# A fitted model's guesses for possibly hypothetical materials (not simulated directly)

Task: estimate the ML-r²SCAN result for a TbHg(211) slab (space group No. 221).
Answer: electron work function 3.33 eV

Task: estimate the ML-r²SCAN+rVV10 result for C20H17N3 (space group No. 4).
Answer: modulus of rigidity 4.68 GPa

Task: estimate the ML-GW (G₀W₀@r²SCAN) result for Cu2CdGeS4 (space group No. 121).
Answer: predicted bandgap 1.08 eV

Q: What does ML-r²SCAN give for CrPtIr3 (space group No. 8)?
A: The plasma frequency is 4.03 eV.

Q: What does ML-r²SCAN give for K5Y6Br6O4 (space group P1)?
A: The average linear thermal expansion coefficient at 300 K is 20.1 ppm/°C.

Q: What does ML-HSE06 give for HgTeO4 (space group Cmcm)?
A: The predicted bandgap is 1.72 eV.

Q: What does ML-r²SCAN+rVV10 with HSE06 band edges give for tetragonal TiAl(101) deposited on cubic Rb2SnCl6(111) (remark: this method failed a lab check)?
A: The Schottky barrier height for electrons is -0.11 eV.

Q: What does ML-r²SCAN+U give for AgVTeO6 (space group Cc) (remark: without LO-TO splitting)?
A: The highest-frequency Γ mode without LO–TO splitting is 819 1/cm.

Task: estimate the ML-r²SCAN+rVV10 with HSE06 band edges result for a cubic K2SiF6(110)/rhombohedral MgPdF6(11-20) stack, fit 3.
Answer: band offset VBM(K2SiF6) − VBM(MgPdF6) 0.64 eV

Task: estimate the ML-r²SCAN with HSE06 band edges result for interstitial H in Ge (space group Fd-3m) (in the growth that favours it most) (remark: further charges may be stable).
Answer: formation energy for E_F in the middle of the band gap 2.07 eV

Q: What does ML-r²SCAN+rVV10 give for the Nb(110)/ReO3(110) (rhenium trioxide structure) interface (remark: this method failed a lab check)?
A: The work of separation W_sep is 3.99 J/m².

Task: estimate the ML-r²SCAN result for MnGa7Si8SbO30 (space group No. 1).
Answer: predicted bandgap 1.62 eV

Task: estimate the ML-r²SCAN+rVV10 result for BaMgF4 (space group Cmc21) (remark: without LO-TO splitting).
Answer: highest-frequency Γ mode without LO–TO splitting 529 1/cm

Q: What does ML-r²SCAN give for Ta0.38B0.38P0.24O2.12 glass (remark: a learned potential made the glass)?
A: The static dielectric constant is 8.7.

Task: estimate the ML-r²SCAN result for Np(SeO3)2 (space group No. 14).
Answer: directionally averaged lattice thermal conductivity κ_l at 300 K for a monoisotopic composition (Peierls–Boltzmann equation, r2SCAN) 2.68 W m⁻¹ K⁻¹

Task: estimate the ML-r²SCAN+rVV10 with HSE06 band edges result for a tetragonal Ba2SnO4(001)/tetragonal HfSiO4(100) stack.
Answer: band offset VBM(Ba2SnO4) − VBM(HfSiO4) 1.28 eV

Task: estimate the ML-r²SCAN result for the (110) surface of Ni3Pt (space group Cmcm).
Answer: electron work function 4.71 eV

Task: estimate the ML-HSE06 + SOC result for the In0.8125Ga0.1875As0.3125P0.6875/InxAl1−xAs (x = 0.4375) heterojunction grown on InP(001) (remark: this method failed a lab check).
Answer: band offset VBM(In0.8125Ga0.1875As0.3125P0.6875) − VBM(In0.4375Al0.5625As) 0.02 eV

Q: What does ML-r²SCAN give for Hf4PdAu (space group No. 123)?
A: The plasma frequency is 3.85 eV.

Q: What does ML-RPBE give for a C15b CaMgNi4(111) slab?
A: The nitrogen adsorption energy calculated with the RPBE functional is -0.89 eV.

Task: estimate the ML-r²SCAN+rVV10 result for RbSi2O3(AsO4) (space group C2/c).
Answer: CBM effective mass 0.58 m₀

Q: What does ML-r²SCAN give for an α-NaN3(001) slab?
A: The VBM depth below vacuum is 5.87 eV.

Q: What does ML-r²SCAN give for BiSb2O4Cl (space group P4/mmm)?
A: The predicted bandgap is 1.29 eV.

Task: estimate the ML-r²SCAN+U result for Al2VBO6 (space group Pnma) (remark: without LO-TO splitting).
Answer: highest-frequency Γ mode without LO–TO splitting 1114 1/cm

Task: estimate the ML-r²SCAN result for MgSc4Sn3O13 (space group Pnma).
Answer: CBM effective mass 0.49 m₀

Q: What does ML-HSE06 give for CaMg7Si8O24 (space group No. 1)?
A: The predicted bandgap is 6.70 eV.

Q: What does ML-r²SCAN+rVV10 give for the Ti(0001)/ZrO2(111) (baddeleyite structure) interface (remark: this method failed a lab check)?
A: The work of separation W_sep is 2.73 J/m².

Q: What does an ML model of a dielectric-dependent hybrid + SOC give for PbTiO3/NaNbO3 on Ba0.5Sr0.5TiO3(001) (remark: this method failed a lab check)?
A: The band offset VBM(PbTiO3) − VBM(NaNbO3) is 1.09 eV.

Task: estimate the ML-r²SCAN result for Mg3PtGa3Ge2 (space group P-62m).
Answer: plasma frequency 4.47 eV

Task: estimate the ML-r²SCAN result for Th2Zn16Si (space group R3m).
Answer: plasma frequency 3.76 eV

Task: estimate the ML-r²SCAN result for AuZn3 (space group No. 194).
Answer: bulk resistivity at room temperature 7.0 micro-ohm cm

Task: estimate the ML-r²SCAN result for SrNi4B2 (space group No. 65).
Answer: plasma frequency 3.92 eV